Values estimated by a neural network for possibly hypothetical materials

We ran ML-r2SCAN+rVV10 on Na(110) deposited on rutile-structured TiO2(100) (remark: this method failed a lab check) and found that its W_sep is 1.05 J/m². We ran ML-r2SCAN+rVV10 on V(110) deposited on Li2CO3(001) (remark: this method failed a lab check) and found that its W_sep is 0.73 J/m². We ran ML-r2SCAN+rVV10 on Zn(0001) deposited on LiF(001) (remark: this method failed a lab check) and found that its W_sep is 0.28 J/m². We ran ML-r2SCAN+rVV10 on Ir(111) on MoC(10−11) (tungsten carbide structure) (remark: this method failed a lab check) and found that its W_sep is 4.60 J/m². We ran ML-r2SCAN+rVV10 on V(110) on RuO2(100) (rutile structure) (remark: this method failed a lab check) and found that its W_sep is 5.76 J/m². When Mg(0001) deposited on TaSi2(0001) is calculated with ML-r2SCAN+rVV10 (remark: this method failed a lab check), the W_sep is 2.20 J/m². When CoAl(110) deposited on YF3(001) is calculated with ML-r2SCAN+rVV10 (remark: this method failed a lab check), the W_sep is 0.69 J/m². When Au(111) deposited on V-terminated V2AlC(0001) is calculated with ML-r2SCAN+rVV10 (remark: this method failed a lab check), the W_sep is 4.22 J/m². When Re(0001) deposited on Ti-terminated CaTiO3(010) is calculated with ML-r2SCAN+rVV10 (remark: this method failed a lab check), the W_sep is 1.82 J/m². When Sn(100) on Sr-ended SrVO3(001) (cubic perovskite structure) is calculated with ML-r2SCAN+rVV10 (remark: this method failed a lab check), the W_sep is 0.73 J/m². We ran ML-r2SCAN+rVV10 on Bi(0001) deposited on TiAl-terminated Ti3AlN(001) (remark: this method failed a lab check) and found that its W_sep is 1.28 J/m². We ran ML-r2SCAN+rVV10 on W(110) deposited on LaInO3(001) (remark: this method failed a lab check) and found that its W_sep is 2.84 J/m².